Estimated by a model fitted to DFT

Crystal & Symmetry & System & Method & Remark & Result \\
\hline
AlN & P63mc & Sc migration by the interstitial mechanism, wurtzite, charge +3 & ML-predicted r²SCAN & - & migration barrier 1.71 eV \\
cuprite Cu2O & - & complex formed by a substitutional Ga impurity at the Cu site and a substitutional Sc impurity at the Cu site & ML-estimated HSE06 & - & binding energy (positive if they attract) (between neutral defects) 0.19 eV \\
hexagonal La2O3 & P-3m1 & Ca on La's site next to Ti on La's site & surrogate HSE06 & shallow levels aren't counted & transition level below conduction band (-1/-2) 0.77 eV \\
3C-SiC & F-43m, #216 & diffusion of C-site K via C vacancies, q=-1 & ML-estimated r²SCAN & - & migration barrier 5.08 eV \\
sapphire (Al2O3) & - & complex formed by a substitutional C impurity at the O site and an Al-site vacancy & ML-predicted HSE06 & shallow levels aren't counted & transition level above valence band (+3/+1) 2.32 eV \\
α-quartz SiO2 & P3221 & Re on Si's site next to interstitial Cu & ML-predicted HSE06 & shallow levels aren't counted & transition level above valence band (-1/-2) 7.36 eV \\
monoclinic HfO2 & P2_1/c, #14 & complex formed by a substitutional Sc impurity at the Hf site and a substitutional Si impurity at the O site & ML-HSE06 & shallow levels aren't counted & transition level below conduction band (+3/+1) 2.76 eV \\
β-Si3N4 & P63/m & Mg on Si's site next to S on N's site & ML-predicted HSE06 & shallow levels aren't counted & transition level above valence band (+1/0) 0.67 eV \\
monoclinic ZrO2 & P21/c & Mn on Zr's site next to a vacancy of O & estimated HSE06 & - & binding energy (positive if they attract) (Fermi level at the host's own trapped hole's level) -0.3 eV \\
wurtzite GaN & P6_3mc, #186 & complex formed by a substitutional C impurity at the Ga site and O in an interstitial position & ML-HSE06 & - & binding energy (positive if they attract) (C_Ga(+1) + O_i(+1) → C_Ga–O_i(+2)) 1.3 eV \\
zinc-blende BN & F-43m, #216 & diffusion of B-site Ba via B vacancies, q=-4 & estimated r²SCAN & - & migration barrier 3.9 eV \\
diamond cubic Si & Fd-3m & interstitial Cr next to interstitial F & ML-HSE06 & - & binding energy (positive if they attract) (Fermi level at mid-gap) 0.59 eV \\
anatase (TiO2) & - & complex formed by a substitutional Y impurity at the Ti site and a substitutional Zn impurity at the Ti site & ML-predicted HSE06 & - & binding energy (positive if they attract) (between neutral defects) 0.63 eV \\
zinc-blende GaAs & F-43m & Be on Ga's site next to F on As's site & ML-estimated HSE06 & - & binding energy (positive if they attract) (Be_Ga(-1) + F_As(+2) → Be_Ga–F_As(+1)) 1 eV \\
InGaZnO4 & P2/m, #10 & complex formed by a substitutional Al impurity at the Ga site and a substitutional Li impurity at the Ga site, ordered mixed crystal & ML-HSE06 & - & binding energy (positive if they attract) (Fermi level at mid-gap) 0.04 eV \\
MgO & Fm-3m & Te on O's site next to a vacancy of O & estimated HSE06 & shallow levels aren't counted & transition level above valence band (+4/+3) 0.52 eV \\
monoclinic Ga2O3 & - & complex formed by a substitutional Ni impurity at the Ga site and interstitial Ga & ML-HSE06 & - & binding energy (positive if they attract) (Ni_Ga(-1) + Ga_i(+3) → Ni_Ga–Ga_i(+2)) 2.04 eV \\
bixbyite Sc2O3 & Ia-3, #206 & migration of the W interstitial, q=+3 & ML-estimated r²SCAN & - & migration barrier 2.41 eV \\
2H-MoS2 & P6_3/mmc, #194 & complex formed by a substitutional Na impurity at the Mo site and Mn in an interstitial position & ML-predicted HSE06 & - & binding energy (positive if they attract) (Na_Mo(-2) + Mn_i(+1) → Na_Mo–Mn_i(-1)) 2.69 eV \\
rutile SnO2 & P42/mnm & Lu on Sn's site next to Y on Sn's site & ML-predicted HSE06 & - & binding energy (positive if they attract) (Lu_Sn(-1) + Y_Sn(-1) → Lu_Sn–Y_Sn(-2)) -0.38 eV \\
zinc-blende CdTe & F-43m, #216 & complex formed by a substitutional Al impurity at the Cd site and a substitutional Y impurity at the Cd site & ML-estimated HSE06 & - & binding energy (positive if they attract) (Fermi level at mid-gap) -0.22 eV \\
C & Fd-3m & interstitial C next to interstitial vanadium (V, which isn't a vacancy) & estimated HSE06 & shallow levels aren't counted & transition level above valence band (+1/0) 2.84 eV \\
diamond-cubic Ge & Fd-3m & N on Ge's site next to interstitial Li & estimated HSE06 & - & binding energy (positive if they attract) (Fermi level at mid-gap) 0.98 eV \\
bixbyite In2O3 & Ia-3, #206 & complex formed by a substitutional Cu impurity at the In site and an In-site vacancy & ML-predicted HSE06 & shallow levels aren't counted & transition level above valence band (+2/+1) 0.32 eV \\